ML-r²SCAN gives amorphous SiO2/HfO2 with an oxide layer of 75% La and 25% Eu (remark: a learned potential made the glass; this method failed a lab check; the HfO2 is largely crystalline) a threshold shift of -0.597 V.
ML-r²SCAN gives amorphous SiO2/HfO2 with a mixed-oxide dipole layer (50% Be, 50% V) (remark: a learned potential made the glass; this method failed a lab check; the HfO2 is largely crystalline) a threshold shift of -0.007 V.